# Predictions of a model fitted to DFT for possibly hypothetical materials (not calculations)

cubic GaP(110)/orthorhombic Co2Si(001) interface by ML-r2SCAN+rVV10 -> shortest distance across 2.14 Å
I4/m Ta4N5(001) on R-3m CsICl2(01-12) by ML-r2SCAN+rVV10 -> shortest distance across 2.44 Å
cubic Sc3InN(110)/orthorhombic MgNb2O6(010) interface by ML-r2SCAN+rVV10 -> shortest distance across 1.99 Å
cubic TaRuSb(110)/tetragonal YPO4(110) interface by ML-r2SCAN+rVV10 -> shortest distance across 2.08 Å
Cmc21 Ca3Ti2O7(110) on R3m InGaZnO4(11-20) by ML-r2SCAN+rVV10 -> shortest distance across 1.89 Å
cubic Pr2O3(110)/cubic ZnSe(110) interface by ML-r2SCAN+rVV10 -> shortest distance across 1.92 Å
rhombohedral Ge4As2Te7(0001)/tetragonal FeGa3(111) interface by ML-r2SCAN+rVV10 -> shortest distance across 2.51 Å
orthorhombic Co2Si(001)/orthorhombic ZnGeN2(010) interface by ML-r2SCAN+rVV10 -> shortest distance across 1.73 Å
tetragonal PrOBr(001)/tetragonal K2PdCl4(001) interface by ML-r2SCAN+rVV10 -> shortest distance across 3.31 Å
tetragonal Hf3Si2(110)/tetragonal Ga2AsP(112) [zincblende (110)] interface by ML-r2SCAN+rVV10 -> shortest distance across 2.45 Å
tetragonal Nb3B2(110)/tetragonal TiAl3(112) interface by ML-r2SCAN+rVV10 -> shortest distance across 2.32 Å
cubic Fe(110)/orthorhombic TiGe2(010) interface by ML-r2SCAN+rVV10 -> shortest distance across 2.37 Å
rhombohedral GaF3(10-11)/hexagonal MoTe2(0001) interface by ML-r2SCAN+rVV10 -> shortest distance across 3.03 Å
P63/mmc Tc(0001) on P4/nmm LaCuOS(001) by ML-r2SCAN+rVV10 -> shortest distance across 2.43 Å
Fm-3m Na2O(110) on R-3m BaTiF6(11-20) by ML-r2SCAN+rVV10 -> shortest distance across 2.17 Å
trigonal Ta2C(0001)/tetragonal Zr3GeO8(001) interface, fit 2 by ML-r2SCAN+rVV10 -> shortest distance across 2.06 Å
I41/a CaMoO4(112) on Amm2 KNbO3(010) by ML-r2SCAN+rVV10 -> shortest distance across 2.18 Å
orthorhombic W2C(010)/hexagonal Ti5Si3(0001) interface by ML-r2SCAN+rVV10 -> shortest distance across 2.06 Å
P42/mnm IrO2(100) on Pnma YFeO3(001) by ML-r2SCAN+rVV10 -> shortest distance across 1.93 Å
Cmcm TiSi2(021) on P42/mnm MgF2(100) by ML-r2SCAN+rVV10 -> shortest distance across 1.92 Å
Fm-3m LiBr(100) on Fd-3m Si(110), fit 4 by ML-r2SCAN+rVV10 -> shortest distance across 2.49 Å
cubic TiN(100)/cubic GeTe(100) interface by ML-r2SCAN+rVV10 -> shortest distance across 2.92 Å
tetragonal SnO2(100)/cubic KH(100) interface by ML-r2SCAN+rVV10 -> shortest distance across 2.71 Å
cubic Pd(110)/cubic Si(100) interface by ML-r2SCAN+rVV10 -> shortest distance across 2.25 Å
cubic Li(110)/orthorhombic YCrO3(001) interface by ML-r2SCAN+rVV10 -> shortest distance across 1.84 Å
trigonal CaI2(0001)/cubic Au(111) interface by ML-r2SCAN+rVV10 -> shortest distance across 3.33 Å
tetragonal TiAlN2(001) [rock salt (100)]/tetragonal CuInSe2(110) interface, fit 2 by ML-r2SCAN+rVV10 -> shortest distance across 2.46 Å
hexagonal WC(10-11)/monoclinic As2S3(010) interface by ML-r2SCAN+rVV10 -> shortest distance across 2.26 Å
P4/nmm HfSiS(001) on Fm-3m K2PtCl6(111) by ML-r2SCAN+rVV10 -> shortest distance across 3.29 Å
R32 Ni3S2(10-11) on Imm2 Cu2SnTe3(010) by ML-r2SCAN+rVV10 -> shortest distance across 2.35 Å
hexagonal Mg(10-10)/cubic YNi2(100) interface by ML-r2SCAN+rVV10 -> shortest distance across 2.49 Å
orthorhombic YAlO3(100)/rhombohedral PdCoO2(01-12) interface by ML-r2SCAN+rVV10 -> shortest distance across 1.90 Å